Estimates, from a fitted model

Columns: ML-estimated highest Γ-point phonon frequency [cm⁻¹]; ML-estimated Debye characteristic temperature [K]; ML-estimated bulk modulus [GPa]; ML-estimated shear modulus G [GPa]
HoAuO₃ | 664 320 144 61
C₈H₁₆Au₂N₈Ni₀.₃Hg₀.₇ | 3429 210 13.4 6.5
Ba₂La₄Mg₃Te₁₁ | 231 190 37.8 20.8
Hf₂O₅Rb₄ | 595 260 57 26.7
Ba₂Li₃TaN₄ | 817 330 69 40.1
Sr₃Li₄C₂N₆ | 1935 350 56 23.4
Ba₂SrP₂O₈ | 1064 390 79 40.5
RbTlIn₃Cl₁₃ | 349 150 12.8 6.9
Cs₃Mo₁₅Se₁₇ | 314 180 30.6 16.9
Cd₀.₂Hg₇.₃As₄Cl₆ | 290 140 29.6 11.6
KAuN₂ | 1450 190 25.2 12.6
K₂Cr₄Se₁₃ | 299 190 26.6 15.0
HC₀.₉₃O₀.₀₇ | 3241 280 7.7 4.18
CaBr2O2 | 715 210 29.1 13.2
Cd₂NiWO₆ | 802 370 160 61
Mo₀.₅O₃W₀.₅ | 1036 370 71 53